Estimates for ideal, clean interfaces

When an orthorhombic FeAl$_6$(001)/cubic chromium nitride (100) stack is calculated with ML-r2SCAN+rVV10 (remark: this method failed a lab check: work of separation), the work of separation is 1.62 J/m².
When Sn(100) on BaO-ended BaTiO3(001) (cubic perovskite structure) is calculated with ML-r2SCAN+rVV10 (remark: this method failed a lab check: a work of adhesion's change between two substrates), the work of separation is 0.51 J/m².
We ran ML-r2SCAN+rVV10 on a hexagonal molybdenum ditelluride (0001)/tetragonal Ag$_2$BaGeS$_4$(100) stack and found that its work of separation is 0.26 J/m².
We ran ML-r2SCAN+rVV10 on a rhombohedral Pt$_3$Te$_4$(0001)/hexagonal niobium nitride (10$\bar{1}$2) stack and found that its work of separation is 2.09 J/m².
When a trigonal SrMg$_2$As$_2$(0001)/hexagonal sodium arsenide (0001) stack is calculated with ML-r2SCAN+rVV10, the work of separation is 0.65 J/m².
When a hexagonal Y$_5$Ge$_3$(0001)/hexagonal Ti$_2$AlC(0001) stack is calculated with ML-r2SCAN+rVV10, the work of separation is 3.27 J/m².
When a hexagonal vanadium aluminum carbide (0001)/zinc-blende boron nitride (111)A stack is calculated with ML-r2SCAN+rVV10 (remark: this method failed a lab check: work of separation), the work of separation is 4.33 J/m².
When iridium oxide (110) covered by titanium nitride (001) is calculated with ML-r2SCAN+rVV10 (remark: this method has passed no lab check, and failed one on pairs that react), the work of separation is 3.13 J/m².